| Compound | Space group | Method | Bulk modulus B [GPa] |
|---|---|---|---|
| Hf₂CuGe₄ | R3̄m | ML-r2SCAN | 122 |